# Machine-learning estimates for real and hypothetical materials

[ML-r2SCAN+rVV10 with HSE06 band edges] monoclinic ZrSe3(001) covered by tetragonal AgYTe2(001): valence band discontinuity ΔEv (positive if higher in AgYTe2) = 0.68 eV
[ML-r2SCAN+rVV10] Sr2CaAu6C12N12 (C2/c): estimated electronic band gap = 2.14 eV
[ML-r2SCAN with HSE06 band edges] LaGa2 on GaAs(001) (remark: this method failed a lab check): n-type SBH = 0.35 eV
[ML-r2SCAN+rVV10] a-(SiO2)0.629(Na2O)0.201(Li2O)0.057(TiO2)0.113 (remark: a learned potential made the glass): modulus of elasticity = 55 GPa
[ML-r2SCAN+U] Co3Al2Si3O12 (Pmma): estimated electronic band gap = 3.31 eV
[ML-r2SCAN+U+rVV10] Rb3Mn2InCl9 (P-3m1): estimated electronic band gap = 0.00 eV
[ML-r²SCAN] Al2O3-Ta2O5-Sc2O3 glass (42 mol% Ta2O5 and 10 mol% Sc2O3, balance Al2O3) (remark: a learned potential made the glass): energy of formation = -3.08 eV atom⁻¹
[ML-r2SCAN+U] MgYInF6 (P312) (remark: without LO-TO splitting): top zone-centre optical mode = 471 cm⁻¹